Estimated by a model fitted to DFT

## diamond-cubic carbon, interstitial B diffusion, neutral charge state
ML-predicted DFT (r2SCAN) results
migration barrier: 1.43 eV

## zinc-blende cadmium(II) telluride, diffusion of the Zr_Cd-V_Cd complex, 2- charge state
ML-predicted DFT (r2SCAN) results
migration barrier: 1.4 eV

## Sc2O3 (space group Ia-3), B migration by the interstitial mechanism, bixbyite, charge -1
estimated hybrid DFT (HSE06) results
migration barrier: 2.11 eV

## tetragonal stannous oxide, interstitial Ge diffusion, 4+ charge state
estimated hybrid DFT (HSE06) results
migration barrier: 1.12 eV

## zircon-type hafnium orthosilicate, interstitial Fe diffusion, 2+ charge state
ML-estimated hybrid DFT (HSE06) results
migration barrier: 0.68 eV

## Ge (space group Fd-3m), I migration by the vacancy mechanism, diamond-cubic, on Ge's site, paired with a vacancy of Ge, charge +1
ML-hybrid DFT (HSE06) results
migration barrier: 1.5 eV

## SiC (space group F-43m), Au migration by the interstitial mechanism, 3C, charge -1
ML-predicted hybrid DFT (HSE06) results
migration barrier: 1.83 eV

## θ-aluminium oxide, interstitial Sb diffusion, neutral charge state
ML-estimated DFT (r2SCAN) results
migration barrier: 0.24 eV

## bixbyite yttrium(III) oxide, interstitial Ar diffusion, neutral charge state
ML-predicted DFT (r2SCAN) results
migration barrier: 1.31 eV

## bcc tantalum metal, interstitial F diffusion
surrogate DFT (r2SCAN) results
migration barrier: 0.87 eV

## orthorhombic yttrium trifluoride, diffusion of the S_F-V_F complex, 2- charge state
ML-DFT (r2SCAN) results
migration barrier: 1.83 eV

## zinc-blende gallium(III) antimonide, diffusion of the Si_Ga-V_Ga complex, 1- charge state
ML-estimated DFT (r2SCAN) results
migration barrier: 1.69 eV

## bcc wolfram, diffusion of the As_W-V_W complex
ML-predicted DFT (r2SCAN) results
migration barrier: 2.12 eV

## α-quartz germanium oxide, interstitial S diffusion, 2- charge state
estimated DFT (r2SCAN) results
migration barrier: 0.46 eV

## AlN (space group P63mc), S migration by the vacancy mechanism, wurtzite, on N's site, paired with a vacancy of N, charge 0
estimated hybrid DFT (HSE06) results
migration barrier: 5.15 eV

## rhombohedral yttrium oxide fluoride, interstitial Ar diffusion, neutral charge state
estimated DFT (r2SCAN) results
migration barrier: 1.34 eV